These calculated values have been blurred a little, so none is exact.

The lowest energy found at a separation of 3.08 Å relative to the nearest-neighbor pair (charge state +2) obtained with approximate r2SCAN for the O–Ge complex (O<sub>N</sub>–Ge<sub>Al</sub>) in AlN is about -0.58 eV.
Q: What is the approximate r2SCAN lowest energy found at a separation of 4.37 Å relative to the nearest-neighbor pair (charge state -1) for the Ga–Ca complex (Ga<sub>Al</sub>–Ca<sub>Al</sub>) in AlN? A: about 0.16 eV.
Next is Li on Zn's site next to a vacancy of O in wurtzite ZnO (P63mc), where approximate r2SCAN puts the lowest energy found at a separation of 4.57 Å relative to the nearest-neighbor pair (charge state +1) at about 0.49 eV.
The approximate r2SCAN data give the lowest energy found at a separation of 3.73 Å relative to the nearest-neighbor pair (charge state -1) for the Ca–As complex (Ca<sub>Ga</sub>–As<sub>N</sub>) in GaN (remark: As_N–Ca_Ga can rearrange into a lower defect) as -0.70 eV.
